ML-r2SCAN+rVV10 gives the Al$_{2}$O$_{3}$ (11−20) (corundum structure)/Li (110) interface (remark: this method failed a lab check) a reversible work per unit area to separate the interface into two free surfaces of 1.49 J m-2.